Values estimated by a neural network for materials that may not exist (not first-principles results).

ML-r2SCAN+rVV10 and r2SCAN gives Eu8SiGe3S16 (P21/m) an elastic stiffness C12 of 27 GPa.

ML-DFT (r2SCAN) predicts that K2PaF6 (P4_2/mnm, No. 136) has an elastic stiffness C12 of 40 GPa.

ML-DFT (r2SCAN) predicts that Nb2MnPt9 (P4/mmm, No. 123) has an elastic stiffness C12 of 196 GPa.

ML-DFT (r2SCAN) predicts that Y5Si6Sn3SbPt4 (P-4m2, No. 115) has an elastic stiffness C12 of 76 GPa.

ML-DFT (r2SCAN) predicts that YbBeCl4 (Pmn21) has an elastic stiffness C12 of 22 GPa.

ML-DFT (r2SCAN) gives YPdCu4 (P-6m2) an elastic stiffness C12 of 99 GPa.

ML-DFT (r2SCAN) gives Sc5PaAg4 (P4/mmm) an elastic stiffness C12 of 60 GPa.

ML-DFT (r2SCAN) gives NbCoAu (Cmcm, No. 63) an elastic stiffness C12 of 140 GPa.

ML-DFT (r2SCAN) gives Ca4La3Y9Hf3Zn (P1, No. 1) an elastic stiffness C12 of 23 GPa.

ML-r2SCAN+rVV10 gives Cd3Pt3S2O3 (P3, No. 143) an elastic stiffness C12 of 99 GPa.

ML-DFT (r2SCAN) gives Ba6NiSn2 (P-62m, No. 189) an elastic stiffness C12 of 15 GPa.

ML-DFT (r2SCAN) predicts that Rh4Au3Si (R-3m) has an elastic stiffness C12 of 175 GPa.